Estimates from a network trained on simulations for real and hypothetical materials.

Calculations on the Ru (0001)/NaTaO3 (010) interface with ML-r²SCAN+rVV10 (remark: this method failed a lab check) yield a separation work of 0.7 J m⁻².
With ML-r²SCAN+rVV10, we obtain for AgMg(110) on KBr(001) (rock salt structure) (remark: this method failed a lab check) a separation work of 0.3 J m⁻².
With ML-r²SCAN+rVV10, we obtain for the Zn (0001)/corundum-type Al2O3 (0001) interface (remark: this method failed a lab check) a separation work of 0.8 J m⁻².
Calculations on the Rh (111)/NiGe (111) interface with ML-r²SCAN+rVV10 (remark: this method failed a lab check) yield a separation work of 3.7 J m⁻².
Calculations on Pb(111) on Sc2Si2O7(110) (thortveitite structure) with ML-r²SCAN+rVV10 (remark: this method failed a lab check) yield a separation work of 0.4 J m⁻².
Calculations on the Al3Sc (111)/AlN (10−10) interface with ML-r²SCAN+rVV10 (remark: this method failed a lab check) yield a separation work of 2.1 J m⁻².
Calculations on the Y (0001)/PtSi (111) interface with ML-r²SCAN+rVV10 (remark: this method failed a lab check) yield a separation work of 3.6 J m⁻².
Calculations on the CuPd (110)/B-terminated TiB2 (0001) interface with ML-r²SCAN+rVV10 (remark: this method failed a lab check) yield a separation work of 4.2 J m⁻².
Calculations on the RuAl (110)/Cu2O (111) interface with ML-r²SCAN+rVV10 (remark: this method failed a lab check) yield a separation work of 2.6 J m⁻².
Calculations on Ti(0001) on Sb2O3(100) (valentinite structure) with ML-r²SCAN+rVV10 (remark: this method failed a lab check) yield a separation work of 1.9 J m⁻².
With ML-r²SCAN+rVV10, we obtain for the W (110)/Ti5Si3 (10−10) interface (remark: this method failed a lab check) a separation work of 4.9 J m⁻².
With ML-r²SCAN+rVV10, we obtain for the Sb (0001)/LaPO4 (001) interface (remark: this method failed a lab check) a separation work of 0.3 J m⁻².
Calculations on the Cu (001)/ScN (001) interface with ML-r²SCAN+rVV10 (remark: this method failed a lab check) yield a separation work of 1.6 J m⁻².
With ML-r²SCAN+rVV10, we obtain for the TiAl (101)/Pd2Si (10−11) interface (remark: this method failed a lab check) a separation work of 3.2 J m⁻².
Calculations on the Tl (0001)/TiAl-terminated Ti3AlN (001) interface with ML-r²SCAN+rVV10 (remark: this method failed a lab check) yield a separation work of 1.5 J m⁻².
Calculations on the Ni (111)/W2B (101) interface with ML-r²SCAN+rVV10 (remark: this method failed a lab check) yield a separation work of 5.0 J m⁻².
Calculations on the Ca (111)/Ta2O5 (100) interface with ML-r²SCAN+rVV10 (remark: this method failed a lab check) yield a separation work of 2.0 J m⁻².
Calculations on the Ni (001)/NiGe (210) interface with ML-r²SCAN+rVV10 (remark: this method failed a lab check) yield a separation work of 3.3 J m⁻².
With ML-r²SCAN+rVV10, we obtain for the Mo (110)/MgCO3 (10−14) interface (remark: this method failed a lab check) a separation work of 0.7 J m⁻².
Calculations on TiN(001) on Ca-ended CaZrO3(010) (orthorhombic perovskite structure) with ML-r²SCAN+rVV10 (remark: this method failed a lab check) yield a separation work of 1.1 J m⁻².
Calculations on the Ag (001)/TiO2-terminated SrTiO3 (001) interface with ML-r²SCAN+rVV10 (remark: this method failed a lab check) yield a separation work of 0.9 J m⁻².
With ML-r²SCAN+rVV10, we obtain for the Ba (110)/Ta-terminated TaB2 (0001) interface (remark: this method failed a lab check) a separation work of 2.0 J m⁻².
Calculations on the Cd (0001)/LiTaO3 (10−10) interface with ML-r²SCAN+rVV10 (remark: this method failed a lab check) yield a separation work of 0.4 J m⁻².
With ML-r²SCAN+rVV10, we obtain for Al3Sc(111) on Si3N4(0001) (β-silicon nitride structure) (remark: this method failed a lab check) a separation work of 2.0 J m⁻².